{"formula": "a-Zr0.6Er0.4O1.54N0.17 gate dielectric on Ge", "xc": "ML-r2SCAN with hybrid band edges", "remark": "a learned potential made the glass; this method failed a lab check; 4f levels left out", "conduction-edge offset (Zr0.6Er0.4O1.54N0.17 minus Ge) [eV]": 2.2}
{"formula": "junction between AlSb and AlGaAs (Al fraction 0.5625), pseudomorphic on InP(001)", "xc": "ML-HSE06 + spin-orbit coupling", "remark": "this method failed a lab check", "CBO (Al0.5625Ga0.4375As relative to AlSb) [eV]": -0.1}
{"formula": "monoclinic Ca2Pd2Mg", "sg": "C2/c", "xc": "ML-r2SCAN, quasi-harmonic to first order", "α_V/3 at room temperature (r2SCAN) [10⁻⁶/K]": 15}
{"formula": "Ac4FeAl3O12", "sg": "Im-3m", "xc": "ML-r2SCAN", "static relative permittivity": 31}
{"formula": "Gd/diamond(110) Schottky contact", "xc": "ML-r2SCAN", "γ_int [J/m²]": 2.6}
{"formula": "orthorhombic FeCoB6Os6C8", "sg": "Cmcm", "xc": "ML-r2SCAN", "plasma frequency ω_p [eV]": 3.1}
{"formula": "a-Al–Ta–Sb–Te (31 at.% Al, 5 at.% Ta, 15 at.% Sb and 49 at.% Te)", "xc": "ML-r2SCAN+rVV10", "remark": "a learned potential made the glass", "mass density [g/cm3]": 5.1}
{"formula": "monoclinic BaNbO2(AsO4)", "sg": "P21/c", "xc": "ML-r2SCAN", "static relative permittivity": 14}
{"formula": "a-SiTaGaOx (Si:Ta:Ga = 69:28:3)", "xc": "ML-r2SCAN+rVV10", "remark": "a learned potential made the glass", "formation energy [eV/atom]": -2.9}
{"formula": "Ag3Ga2AlTe6", "sg": "P21", "case": "neutral Ga vacancy, Ga-rich", "xc": "ML-r2SCAN", "energy of formation [eV]": 2.4}
{"formula": "cubic PdCu3(100)/cubic Ge(100) junction", "xc": "ML-r2SCAN+rVV10", "remark": "this method failed a lab check", "interfacial work of separation [J/m²]": 2.7}
{"formula": "orthorhombic BaAgScO2S", "sg": "Cmcm", "xc": "ML-r2SCAN", "hole eff. mass [m0]": 1.1}
{"formula": "(001) monoclinic Rb2SrPaTe4 surface", "sg": "P2/m", "xc": "an ML model of the study of adsorption in HSE06 (starting from r2SCAN+rVV10's structures)", "hybrid-DFT (HSE06) adsorption energy for *O [eV]": 0.4}
{"formula": "(001) tetragonal BaLaNb2O6 surface", "sg": "P4/mmm", "xc": "ML-r2SCAN", "*CH3 adsorption energy ΔE from r2SCAN [eV]": 0.1}
{"formula": "cubic LiNiGa2", "sg": "Fm-3m", "xc": "ML-PBEsol", "ρ(300 K) [μΩ cm]": 8}
{"formula": "Sr3Rh3Ga8", "sg": "Immm", "case": "(123) surface", "xc": "ML-r2SCAN", "workfunction [eV]": 3.5}
{"formula": "junction between In0.0625Al0.875Ga0.0625Sb and In0.5Al0.5As0.9375Sb0.0625, pseudomorphic on InP0.5625Sb0.4375(001)", "xc": "ML-HSE06 + spin-orbit coupling", "remark": "this method failed a lab check", "CBO (In0.5Al0.5As0.9375Sb0.0625 relative to In0.0625Al0.875Ga0.0625Sb) [eV]": -0.9}
{"formula": "triclinic AcY2Al2Si6N13", "sg": "P-1", "xc": "ML-r2SCAN", "estimated band gap E_g [eV]": 3.7}
{"formula": "rhombohedral PtVO3", "sg": "R-3", "case": "migration of the Pt interstitial, ion charge: 1, path: the easiest", "xc": "ML-r2SCAN on a learned potential's paths", "migration barrier [eV]": 1.2}
{"formula": "P-Ti3AlC(100) on top of rhombohedral B6P(0001)", "xc": "ML-r2SCAN+rVV10 with HSE06 band edges", "remark": "this method failed a lab check", "electron barrier height [eV]": 1.0}
{"formula": "trigonal SrMg2As2(10-11)/tetragonal SrAu2O4(100) junction", "xc": "ML-r2SCAN+rVV10", "remark": "this method failed a lab check", "interfacial work of separation [J/m²]": 2.2}
{"formula": "ZrGe", "sg": "Cmcm", "case": "(110) surface", "xc": "ML-r2SCAN", "workfunction [eV]": 3.5}
{"formula": "crystalline AuMo/a-ZrO2 interface, with 7 O/nm² at the interface", "xc": "ML-r2SCAN", "remark": "a learned potential made the glass; this method failed a lab check", "EWF [eV]": 5.1}
{"formula": "bilayer SbTe2", "xc": "ML-r2SCAN+rVV10", "remark": "this method failed a lab check", "work of adhesion [J/m²]": 0.36}
{"formula": "CoAl/AlSb(110) Schottky contact", "xc": "ML-r2SCAN", "γ_int [J/m²]": 1.3}
{"formula": "monoclinic Bi6ThO8(AsO4)2", "sg": "C2", "case": "substitutional Nb impurity at the Th site", "xc": "ML-r2SCAN with HSE06 band edges", "remark": "further charges may be stable", "donor level (+1/0) above E_v [eV]": 2.9}
{"formula": "(112) tetragonal Ti2Be surface", "sg": "I4/mmm", "xc": "ML-RPBE", "RPBE adsorption energy of N [eV]": -3.0}
{"formula": "monoclinic TbMoO4F", "sg": "P21/c", "case": "F vacancy", "xc": "ML-DD-RSH-CAM", "remark": "further charges may be stable; 4f levels left out", "donor level (+1/0) above E_v [eV]": 5.6}
{"formula": "(010) orthorhombic CsGe2N3 surface", "sg": "Cmc21", "case": "from the bulk band edges", "xc": "ML-r2SCAN", "E_vac − E_VBM [eV]": 3.4}
{"formula": "rhombohedral Ca10In2Se13", "sg": "R-3m", "xc": "ML-HSE06", "estimated band gap E_g [eV]": 1.4}
{"formula": "monoclinic ScNbO4 (scandium niobate)", "sg": "Cm", "xc": "ML-r2SCAN+U", "remark": "without LO-TO splitting", "ω_max(Γ) [cm-1]": 834}
{"formula": "junction between MgZnO (Mg fraction 0.125) and AlGaN (Al fraction 0.625), pseudomorphic on GaN(0001)", "xc": "ML-HSE06 + spin-orbit coupling", "remark": "this method failed a lab check", "VBO (Mg0.125Zn0.875O relative to Al0.625Ga0.375N) [eV]": 0.4}